Machine-learning estimates, not calculations

* cubic YAg(110) on cubic ZrW$_{2}$(110): ML-predicted r2SCAN+rVV10 ideal work of separation 3.2 J m-2
* P63/mmc Hf(0001) on I41/amd HfSiO4(101): ML-predicted r2SCAN+rVV10 (remark: this method failed a lab check: work of separation) ideal work of separation 1.9 J m-2